ML estimates for known or invented materials (not first-principles results).

formula; space group; system; functional; remark; result
Zr₂Ni/diamond(111) interface; -; -; ML-r²SCAN; -; energy per unit interface area 2.4 J/m^2
Ti₃Au/Ga₂AsSb(110) interface; -; -; ML-r2SCAN with HSE06 band edges; this method failed a lab check; electron injection barrier 0.1 eV
AuZn/SiGe(110) interface; -; -; ML-r2SCAN with HSE06 band edges; this method failed a lab check; electron injection barrier 0.9 eV
interface of barium titanate with lanthanum scandate on KTaO₃(001); -; -; an ML model of a dielectric-dependent hybrid + spin-orbit coupling; this method failed a lab check; valence band step from the second layer to the first layer 0.2 eV
monolayer Sb2Te3 on TiC(100); -; -; ML-r2SCAN+rVV10; -; unrelaxed work of separation W_sep 0.5 J/m^2
interface of gallium antimonide with In₀.₄₃₇₅Al₀.₅₆₂₅As₀.₅Sb₀.₅ on AlAs₀.₂₅Sb₀.₇₅(001); -; -; ML-HSE06 + spin-orbit coupling; this method failed a lab check; valence band step from the second layer to the first layer 0.5 eV
β-Al1.5In0.25Ga0.25O3/β-AlGaO3 on β-AlIn0.5Ga0.5O3(001); -; -; an ML model of a dielectric-dependent hybrid + spin-orbit coupling; this method failed a lab check; conduction band step from the first layer to the second layer 0.0 eV
C6H8N4O4; Cc; -; ML-r2SCAN+rVV10; -; CBM effective mass 6 m0
a-Si₀.₇Mg₀.₂₃Ti₀.₀₇O₁.₁₂N₀.₄₃; -; -; an ML model of a learned potential; -; density 2.7 g/cm³
amorphous alumina with a crystalline cadmium overlayer; -; -; ML-r²SCAN; a learned potential made the glass; unrelaxed work of separation 0.4 J/m^2
orthorhombic Sr₃Cu₂O₅; No. 71; -; ML-r2SCAN and HSE06; -; static k value 12
tetragonal GaVO₄; No. 82; vacancy on the O sublattice (v_O), defect formation energy minimized over growth conditions; ML-r2SCAN with HSE06 band edges; further charges may be stable; defect formation energy at mid-gap 2.7 eV